- ML BiOBr/Au (110) interface: ML-r2SCAN+rVV10 work of separation without relaxation 0.5 J m⁻²
- amorphous As15Se85: ML-r2SCAN+D3 (remark: a learned potential made the glass) formation energy per atom (ΔEf) 0.1 eV atom⁻¹
- K5Sn4 (space group I4/mmm): ML-r²SCAN modulus of rigidity 8 GPa
- amorphous Ge15Te12Si12S61: ML-HSE06 (remark: a learned potential made the glass) predicted band gap excluding tail states 2.6 eV
- CdHf2O5 (space group Cc), Li(Cd) defect: an ML model of the study of a defect (r2SCAN, against HSE06's band edges) (remark: further charges may be stable) E_f(defect) at EF = (EV + EC)/2 for the most favorable chemical potentials 0.1 eV
- Ru (0001)/MnP-type PdSi (011): ML-r2SCAN+rVV10 (remark: this method failed a lab check) W_sep 3.8 J m⁻²
- MgBe2Se3 (space group Cc), (21-1) surface: ML-r2SCAN+rVV10 E_vac − E_VBM 6.3 eV
- iridium containing dissolved nickel at 800 kelvin: ML-r²SCAN ΔG_seg at grain boundaries -0.2 eV
- Ba2HgMoO6 (space group P2_1/c), Re(Mo) defect, at the defect's most favorable μ limit: ML-r2SCAN with HSE06 band edges (remark: further charges may be stable) formation energy ΔEf with the Fermi level at the center of the bandgap 0.0 eV
- NdRh2Al (space group C2/m), (001) surface: ML-RPBE ΔE_H (RPBE) -0.5 eV
- Fddd Ag2SO4(001) on Fd-3m Si(100), fit 3: ML-r2SCAN+rVV10 (remark: this method failed a lab check) W_sep 1.7 J m⁻²
- Ba2Ca8Mg (space group P4/mmm): ML-r²SCAN ωp 2.0 eV
- film of P4/mmm TiAlN2 (001) [rock salt (100)] on P-3m1 HfSe2 (0001), fit 2: ML-r2SCAN+rVV10 (remark: this method failed a lab check) W_sep 1.2 J m⁻²
- I4/mcm Hf2Si (001)/R-3m KPrO2 (10-14) stack: ML-r2SCAN+rVV10 with HSE06 band edges (remark: this method failed a lab check; 4f levels left out) barrier height ΦBn 0.5 eV
- CdCa(CO3)2 (space group Pmc2_1), (010) slab: ML-r²SCAN E_vac − E_VBM 6.5 eV
- Al0.8125Ga0.1875As0.125Sb0.875–AlSb heterointerface, (001) orientation, at the in-plane lattice constant of InAs: ML-HSE06+SOC (remark: this method failed a lab check) CBO (second layer relative to the first layer) 0.0 eV
- Zr2VB8 (space group C2/m), (001) slab: ML-r²SCAN work function Φ 5.9 eV
- YZr6V7PdAu16 (space group P4mm), Va(Zr) (q = 0) defect, Zr-rich: ML-r²SCAN formation energy E_f 2.3 eV
- LaMg2VN4 (space group Pmn21), La and Mg on each other's sites, charge: 0: ML-r²SCAN formation energy of a pair of neighbouring anti-site defects 1.5 eV
- Ge2N2S (space group P-62c): ML-r²SCAN predicted electronic band gap 2.4 eV
- MgIn2Se4 (space group I-4): ML-r2SCAN+rVV10 formation enthalpy -0.9 eV atom⁻¹
- Pt3Sn (111)/Ga2O3 (010) (β-gallia type): ML-r2SCAN+rVV10 (remark: this method failed a lab check) W_sep 1.7 J m⁻²
- ML HfS2/Ag (110) interface: ML-r2SCAN+rVV10 work of separation without relaxation 0.8 J m⁻²
- amorphous Si62Al18Ta14P6 oxide: ML-r2SCAN with HSE06's shift (remark: a learned potential made the glass; this method failed a lab check) predicted Tauc band gap 5.4 eV